Within ML-r²SCAN+rVV10, the Bi (0001)–YOF (0001) interface (remark: this method failed a lab check) is found to have a work of separation of 0.2 J/m². trigonal LuSc3F12 [P-31c] was studied in ML-r2SCAN, where its hole mass equals 13 m_e. BaAu2Te2 [I41/amd] (at 300 K) was studied in ML-r²SCAN+rVV10, where its isotopically pure lattice thermal conductivity equals 0.8 W/(m K). Within ML-r²SCAN+D3, a-Ga–Ge–Te (6 at.% Ga, 2 at.% Ge and 92 at.% Te) (remark: a learned potential made the glass) is found to have a formation energy of 0.1 eV/atom. Within ML-r²SCAN+rVV10, monoclinic Sc2Co2Se5 [Cm] is found to have a predicted band gap of 0.4 eV. Within ML-HSE06, orthorhombic SnSb [Cmcm] is found to have a predicted band gap of 0.0 eV. Within ML-RPBE, the (110) surface of CsAgSb [F-43m] is found to have an adsorption energy of H by RPBE of 0.0 eV. Within ML-r2SCAN, rhombohedral MgWN2 [R3m] is found to have a shear modulus of 204 GPa. Within ML-r²SCAN+rVV10, single-layer Bi2Se3 in contact with Pb (111) is found to have a unrelaxed work of separation of 0.4 J/m². PbTiO3/KNb0.5Ta0.5O3 grown on K0.5Ag0.5Ta0.75Sb0.25O3(001) was studied in an ML model of a dielectric-dependent hybrid + SOC (remark: this method failed a lab check), where its electron barrier from the first layer into the second equals -0.2 eV. Within ML-HSE06, a trigonal K3Lu(PO4)2(21-30) slab [P-3] (from the bulk band edges) is found to have an ionization potential of 6.9 eV. P-3m1 MgI2(0001) on Pnma GeS(100) was studied in ML-r²SCAN+rVV10 with HSE06 band edges, where its valence offset (film less substrate) equals -1.7 eV. A neutral Pd vacancy defect (Vac_Pd) in monoclinic Ba6NiPd2 [C2/m] (Pd-rich) was studied in ML-r2SCAN, where its defect formation energy equals 1.0 eV. tetragonal RuBi4Br2 [I4/m] (300 K) was studied in ML-r²SCAN+rVV10, where its isotopically pure lattice thermal conductivity equals 0.9 W/(m K). An Ag vacancy defect (Vac_Ag) in trigonal BaAg2MgP2O8 [P-3] was studied in ML-DD-RSH-CAM (remark: further charges may be stable), where its transition level above valence band (0/-1) equals 1.8 eV. Within ML-r²SCAN+rVV10, monoclinic RbCeSnTe3 [P2_1/m] is found to have a hole mass of 9 m_e. Within ML-r2SCAN, orthorhombic CaNiGe2 [Cmcm] is found to have a predicted band gap of 0.0 eV. triclinic O18H36I20As4 [P-1] was studied in ML-r²SCAN+rVV10, where its hole mass equals 2.4 m_e. cubic Nb4Si5W6 [I-43m] was studied in ML-r2SCAN, where its energy of formation equals -0.3 eV per atom. Within ML-r²SCAN+rVV10, a tetragonal La4SiTe3(101) slab [I4/mmm] is found to have a work function of 2.7 eV. cubic Mo3Si (100) on tetragonal WO3 (001) was studied in ML-r²SCAN+rVV10 with HSE06 band edges (remark: this method failed a lab check), where its electron barrier equals -0.8 eV. Within ML-r2SCAN, ruthenium containing dissolved mercury at 800 kelvin is found to have a free energy of segregation to grain boundaries of -0.9 eV. a-Si–B–O–H (63 at.% Si, 21 at.% B, 7 at.% O and 9 at.% H, density 2.172 g/cm³) was studied in ML-r2SCAN (remark: a learned potential made the glass), where its static dielectric constant equals 16. Within ML-r²SCAN+rVV10, a film of tetragonal Hg2GeSe4 (001) on orthorhombic BiTaO4 (010) (remark: this method failed a lab check) is found to have a work of separation of 0.5 J/m². triclinic La12S8BrN6Cl [P1] was studied in ML-DD-r²SCANH, where its predicted band gap equals 2.6 eV. Mg on Cu's site in Cu3PSe4 [I-42m] was studied in ML-r²SCAN with HSE06 band edges (remark: further charges may be stable), where its transition level above valence band (+1/0) equals 0.9 eV. A Sr antisite on the Cd site (Sr_Cd) in orthorhombic Sr2CdS3 [Pnma] was studied in ML-DD-RSH-CAM (remark: further charges may be stable), where its transition level above valence band (+1/0) equals 0.5 eV. Within ML-HSE06 + SOC, In0.1875Al0.3125Ga0.5As/Si0.4375Ge0.46875Sn0.09375 on ZnSe(001) (remark: this method failed a lab check) is found to have an electron barrier from the first layer into the second of -0.2 eV. Within ML-r²SCAN+rVV10 with HSE06 band edges, Rh(111) on ThO2(111) (fluorite structure) is found to have an electron barrier of 2.9 eV. Within ML-r²SCAN+U, triclinic Fe3Cr2Ti(GeO4)6 [P1] is found to have a bulk modulus of 130 GPa. YNi on 6H-SiC(000-1) was studied in ML-r²SCAN with HSE06 band edges (remark: this method failed a lab check), where its electron barrier equals 1.5 eV. Hf8Al2TlSi6B6 [R-3m] was studied in ML-r²SCAN+rVV10, where its shear modulus equals 94 GPa.